Surrogate-model predictions

Task: estimate the ML-predicted r2SCAN+rVV10 result for cubic NdSe(100)/cubic Si(110) (remark: this method failed a lab check: work of separation).
Answer: ideal work of separation (W_sep) 1.71 J/m^2

Q: What does ML-predicted r2SCAN+rVV10 give for Li(110)/BeO(11−20) (wurtzite type) (remark: this method failed a lab check: a work of adhesion's change between two substrates)?
A: The separation work is 0.76 J/m^2.

Q: What does ML-predicted r2SCAN+rVV10 give for tetragonal CuBS2(101)/rhombohedral Bi2Te3(0001)?
A: The ideal work of separation (W_sep) is 0.5 J/m^2.

Task: estimate the ML-predicted r2SCAN+rVV10 result for cubic HfRu(110)/tetragonal TiAl3(112).
Answer: ideal work of separation (W_sep) 3.89 J/m^2

Task: estimate the ML-predicted r2SCAN+rVV10 result for Pm-3n W(110) on P-6m2 MoP(10-11).
Answer: ideal work of separation (W_sep) 4.41 J/m^2

Task: estimate the ML-predicted r2SCAN+rVV10 result for tetragonal NbPd3(101)/tetragonal FePd(101).
Answer: ideal work of separation (W_sep) 3.95 J/m^2

Task: estimate the ML-predicted r2SCAN+rVV10 result for cubic YNi2(111)/hexagonal MgB2(10-11).
Answer: ideal work of separation (W_sep) 3.12 J/m^2

Task: estimate the ML-predicted r2SCAN+rVV10 result for cubic Au(111)/cubic InP(111)A (remark: this method failed a lab check: work of separation).
Answer: ideal work of separation (W_sep) 1.61 J/m^2

Task: estimate the ML-predicted r2SCAN+rVV10 result for I4/mcm Cr5B3(112) on P-3m1 HfSe2(0001) (remark: this method failed a lab check: work of separation).
Answer: ideal work of separation (W_sep) 1.84 J/m^2

Q: What does ML-predicted r2SCAN+rVV10 give for hexagonal TaSi2(10-11)/cubic HfW2(111)?
A: The ideal work of separation (W_sep) is 4.8 J/m^2.

Task: estimate the ML-predicted r2SCAN+rVV10 result for tetragonal MoO2(001)/monoclinic NbSe3(001).
Answer: ideal work of separation (W_sep) 1.07 J/m^2

Q: What does ML-predicted r2SCAN+rVV10 give for hexagonal Zr(10-10)/cubic LaH2(111)?
A: The ideal work of separation (W_sep) is 2.04 J/m^2.